Surrogate-model predictions

| Crystal | System | Method | Remark | Transition level above valence band (+2/+1) [eV] |
|---|---|---|---|---|
| ferroelectric orthorhombic hafnium oxide | complex of silicon replacing hafnium and copper at an interstitial site (Si_Hf–Cu_i) | ML-predicted HSE06 | shallow levels aren't counted | 2.45 |